Machine-learning estimates, not calculations

Compound, Space group, Case, Method, Remark, Result
low quartz (SiO2), -, B on Si's site next to Fe on Si's site, ML-HSE06, -, "complex binding energy, B_Si(-1) + Fe_Si(0) → B_Si–Fe_Si(-1) 0.66 eV"
ferroelectric orthorhombic HfO2, -, B_Hf-Y_Hf complex, surrogate HSE06, shallow levels aren't counted, thermodynamic charge transition level (-3/-4) from the valence band 5.64 eV
4H-SiC, P63mc, complex of a tantalum atom occupying a silicon site and interstitial chlorine, surrogate HSE06, -, binding energy (positive if they attract) (Fermi level at the conduction band's bottom) 0.7 eV
θ-Al2O3, -, Na_Al substitutional defect paired with interstitial Fe at nearest-neighbour distance, ML-predicted HSE06, shallow levels aren't counted, ε(-1/-2) above the valence band maximum 5.58 eV
zinc-blende GaAs, -, substitutional Ta on the Ga site with N on the As sublattice as its nearest neighbour, ML-estimated HSE06, -, binding energy (positive if they attract) (N_As(0) + Ta_Ga(+1) → N_As–Ta_Ga(+1)) 0.21 eV
monoclinic ZrO2, P21/c, single Cd atom replacing Zr as a nearest neighbour of the V_Zr defect, ML-HSE06, shallow levels aren't counted, thermodynamic charge transition level (0/-1) from the valence band 1.31 eV
GeO2, -, "Pd interstitial [+3], α-quartz", ML-estimated r2SCAN, -, hopping barrier for long-range diffusion 0.8 eV
β-Ga2O3, -, Si_O-Cl_i complex, ML-HSE06, -, binding energy of the +3 complex 1.01 eV
HfZrO4, Pc, "substitutional Y on the Hf site and O occupying one Zr site on neighbouring sites, an ordered alloy", ML-HSE06, shallow levels aren't counted, E_C − ε(-3/-4) 1.26 eV